Output of a DFT surrogate (not first-principles results)

ML-G₀W₀@HSE06 with spin-orbit coupling run on Ba4Cr2NbS9 (P321, trigonal) finished: predicted VBM–CBM gap = 1.48 eV
ML-HSE06 run on Cs2NaN (P-43m, cubic) finished: predicted VBM–CBM gap = 0.70 eV
ML-HSE06 run on Na5(AuF4)F4 (P-1) finished: predicted VBM–CBM gap = 4.11 eV
ML-HSE06 run on NiMo3Pt4Rh8 (P-4m2) finished: predicted VBM–CBM gap = 0.00 eV
ML-HSE06 run on Ca2SnBr6 (R-3) finished: predicted VBM–CBM gap = 4.01 eV
ML-HSE06 run on BiMoTe2O (Pca2_1, orthorhombic) finished: predicted VBM–CBM gap = 0.04 eV
ML-HSE06 run on C13H9F2NO3S (P-1, triclinic) finished: predicted VBM–CBM gap = 3.86 eV
ML-HSE06 run on CaCd7Al4As4Te8 (Cm, monoclinic) finished: predicted VBM–CBM gap = 1.64 eV